Crystal	Method	Unrelaxed work of separation W_sep [J/m^2]
Ti3C2Cl2 contact to 1L h-BN	ML-r2SCAN+rVV10	0.26